Machine-learning estimates, not calculations

We ran surrogate r2SCAN+rVV10 on A15 W(111) deposited on InSe(0001) (P-6m2) (remark: this method failed a lab check: work of separation) and found that its work of interfacial separation is 2.25 J m-2. We ran surrogate r2SCAN+rVV10 on rhombohedral Sr3P2O8(0001) deposited on cubic RuTe2(111) and found that its work of interfacial separation is 0.4 J m-2.